# Machine-learning estimates (not first-principles results)

Y3Sc5In2Ge20Ru4 (Fmmm) by ML-DFT (r2SCAN) => resistivity–mean free path product along the best axis 23.6 ×10⁻¹⁶ Ω m²
aluminum tin arsenide (Al12SnAs3) (Pmmm) by ML-DFT (r2SCAN) => resistivity–mean free path product along the best axis 8.7 ×10⁻¹⁶ Ω m²
ScTaCoRu intermetallic (P4mm) by ML-DFT (r2SCAN) => resistivity–mean free path product along the best axis 14.6 ×10⁻¹⁶ Ω m²
uranium iron boride (UFeB4) (Pbam) by ML-DFT (r2SCAN) => resistivity–mean free path product along the best axis 19.7 ×10⁻¹⁶ Ω m²
Sn3In4Al intermetallic (Imma) by ML-DFT (r2SCAN) => resistivity–mean free path product along the best axis 10.2 ×10⁻¹⁶ Ω m²
lanthanum magnesium silicide (La2Mg12Si7) (P-3) by ML-DFT (r2SCAN) => resistivity–mean free path product along the best axis 43.6 ×10⁻¹⁶ Ω m²
zirconium cobalt nickel phosphide (Zr5Co6Ni6P10) (P-6) by ML-DFT (r2SCAN) => resistivity–mean free path product along the best axis 33.6 ×10⁻¹⁶ Ω m²
Sc8RuZn2 intermetallic (C2/m) by ML-DFT (r2SCAN) => resistivity–mean free path product along the best axis 32.8 ×10⁻¹⁶ Ω m²
titanium copper phosphide (TiCu5P3) (Cmcm) by ML-DFT (r2SCAN) => resistivity–mean free path product along the best axis 23.0 ×10⁻¹⁶ Ω m²
Pt2Ag5Au5 intermetallic (C2/m) by ML-DFT (r2SCAN) => resistivity–mean free path product along the best axis 11.8 ×10⁻¹⁶ Ω m²
Ca4Mn6SnGePS (P4/mmm) by ML-DFT (r2SCAN) => resistivity–mean free path product along the best axis 34.8 ×10⁻¹⁶ Ω m²
MgIn3Sn3 intermetallic (R-3) by ML-DFT (r2SCAN) => resistivity–mean free path product along the best axis 11.6 ×10⁻¹⁶ Ω m²
SrYAl intermetallic (Cmcm) by ML-DFT (r2SCAN) => resistivity–mean free path product along the best axis 20.1 ×10⁻¹⁶ Ω m²
Sr2NiCu3 intermetallic (Fmmm) by ML-DFT (r2SCAN) => resistivity–mean free path product along the best axis 14.7 ×10⁻¹⁶ Ω m²
cesium cerium uranium sulfide (Cs3CeU3S8) (R-3m) by ML-r2SCAN+rVV10 => resistivity–mean free path product along the best axis 117 ×10⁻¹⁶ Ω m²
cobalt aluminum arsenide (Co6AlAs) (P4/mmm) by ML-DFT (r2SCAN) => resistivity–mean free path product along the best axis 9.6 ×10⁻¹⁶ Ω m²
Ba2PdGaAl6 intermetallic (R-3m) by ML-DFT (r2SCAN) => resistivity–mean free path product along the best axis 26.3 ×10⁻¹⁶ Ω m²
Zn5In6Ga22Ni6Pt (P1) by ML-DFT (r2SCAN) => resistivity–mean free path product along the best axis 12.8 ×10⁻¹⁶ Ω m²
Ba4GaIr3 intermetallic (Pmm2) by ML-DFT (r2SCAN) => resistivity–mean free path product along the best axis 31.8 ×10⁻¹⁶ Ω m²
Mg4PtRh2 intermetallic (R-3m) by ML-DFT (r2SCAN) => resistivity–mean free path product along the best axis 14.0 ×10⁻¹⁶ Ω m²
Ag2GaTe3 (Cc) by ML-DFT (r2SCAN) => resistivity–mean free path product along the best axis 26.3 ×10⁻¹⁶ Ω m²
Au2Al intermetallic (Pnma) by ML-DFT (r2SCAN) => resistivity–mean free path product along the best axis 11.5 ×10⁻¹⁶ Ω m²
TiNiIrAu intermetallic (Pmmm) by ML-DFT (r2SCAN) => resistivity–mean free path product along the best axis 31.8 ×10⁻¹⁶ Ω m²
Ti2Pd4Pt3 (P-1) by ML-DFT (r2SCAN) => resistivity–mean free path product along the best axis 14.1 ×10⁻¹⁶ Ω m²
MgFeRh4Al2 (P4/mmm) by ML-DFT (r2SCAN) => resistivity–mean free path product along the best axis 22.2 ×10⁻¹⁶ Ω m²
Au3BrCl3 (P63/m) by ML-r2SCAN+U+rVV10 => resistivity–mean free path product along the best axis 17.4 ×10⁻¹⁶ Ω m²
ErPdZn intermetallic (P-62m) by ML-DFT (r2SCAN) => resistivity–mean free path product along the best axis 10.0 ×10⁻¹⁶ Ω m²
LaCuSn2 intermetallic (Cmcm) by ML-DFT (r2SCAN) => resistivity–mean free path product along the best axis 27.3 ×10⁻¹⁶ Ω m²
SrCoBi intermetallic (Pnma) by ML-r2SCAN+rVV10 => resistivity–mean free path product along the best axis 53.6 ×10⁻¹⁶ Ω m²
lanthanum yttrium nitride (La3YN2) (Pmc21) by ML-DFT (r2SCAN) => resistivity–mean free path product along the best axis 22.7 ×10⁻¹⁶ Ω m²
Pt3ZnB (Cmcm) by ML-DFT (r2SCAN) => resistivity–mean free path product along the best axis 11.4 ×10⁻¹⁶ Ω m²
Zr2Zn2Ag2MoAu4 (Amm2) by ML-DFT (r2SCAN) => resistivity–mean free path product along the best axis 14.6 ×10⁻¹⁶ Ω m²